Formula; Symmetry; Method; Electronic band gap at the r2SCAN level without SOC [eV]
AgMn2InTe4; I-42m; ML-r²SCAN; 1.44
scandium sulfate; R-3c, no. 167; ML-r²SCAN; 5.03